Estimates for ideal, clean interfaces

[estimated r2SCAN+rVV10] film of GeSe(001) on NaTmS₂(101̄4): ideal work of separation = 0.33 J m-2
[estimated r2SCAN+rVV10] R-3m RbDyO2(10-14) on R-3m Ba2NF(01-12): ideal work of separation = 0.55 J m-2
[estimated r2SCAN+rVV10] film of MnSb(101̄0) on Na(111): ideal work of separation = 1.18 J m-2
[estimated r2SCAN+rVV10] film of LaZn(100) on tetragonal HfO₂(001) (remark: this method failed a lab check: work of separation): ideal work of separation = 2.34 J m-2
[estimated r2SCAN+rVV10] film of TbZn(110) on CaBr₂(010) (remark: this method failed a lab check: work of separation): ideal work of separation = 0.65 J m-2
[estimated r2SCAN+rVV10] Mg(0001) on Sr-ended SrMoO3(001) (cubic perovskite structure) (remark: this method has passed no lab check, and failed one on pairs that react): ideal work of separation = 0.87 J m-2
[estimated r2SCAN+rVV10] film of Cr₃Si(100) on AlSb(100) (remark: this method failed a lab check: work of separation): ideal work of separation = 2.82 J m-2
[estimated r2SCAN+rVV10] film of CuMnAs(001) on BaO(100) (remark: this method failed a lab check: work of separation): ideal work of separation = 1.22 J m-2
[estimated r2SCAN+rVV10] film of Ga₃PO₇(112̄0) on RbCl(100): ideal work of separation = 1.17 J m-2
[estimated r2SCAN+rVV10] film of CuAl₂(211) on CsPbCl₃(100) (remark: this method failed a lab check: work of separation): ideal work of separation = 0.64 J m-2
[estimated r2SCAN+rVV10] film of CuAlSe₂(110) on Li₂S(110): ideal work of separation = 1.17 J m-2
[estimated r2SCAN+rVV10] film of Ti₆O(0001) on AlPO₄(0001) (remark: this method failed a lab check: work of separation): ideal work of separation = 2.44 J m-2
[estimated r2SCAN+rVV10] Pnma SrRuO3(010) on Fm-3m LaH2(110): ideal work of separation = 3.81 J m-2
[estimated r2SCAN+rVV10] film of CoSn(0001) on V₂AlC(0001): ideal work of separation = 5.16 J m-2
[estimated r2SCAN+rVV10] CuZn(110)/RuB₂(210) interface (remark: this method has passed no lab check, and failed one on pairs that react): ideal work of separation = 2.94 J m-2
[estimated r2SCAN+rVV10] film of hexagonal CdS(101̄0) on CsF(100): ideal work of separation = 0.44 J m-2